Estimates, from a fitted model

# ML-estimated energy gap [electronvolts]; ML-estimated bulk modulus [gigapascals]; ML-estimated volume per atom [Å³ per atom]
SnTl2TiS6 1.33 28 25
BaGe2TiO7 3.85 90 14.0
CsY2In2SbSe8 1.81 30 29
InAgRb2Cl6 3.41 29 28
GeK2Li2O4 [P-1, No. 2] 5.26 52 13.7
BaSn0.9Mn0.1O3 2.91 160 13.9
CuBaSO 1.51 58 19.9
In2Li2SiO6 4.64 110 11.2